Properties predicted by machine learning for possibly hypothetical materials (not calculations).

ML-r2SCAN run on Ti2BiSb (titanium bismuth antimonide) (space group #57), (001) slab finished: vacuum work function = 4.39 eV
ML-r2SCAN run on HfPtCo (space group Imma), (100) surface finished: vacuum work function = 4.27 eV
ML-r2SCAN run on YPt2Al2 (space group I4/mmm), (110) surface finished: vacuum work function = 4.01 eV
ML-r2SCAN run on Sr8Ca4Ga3Sn intermetallic (space group #1), (1-11) slab finished: vacuum work function = 2.65 eV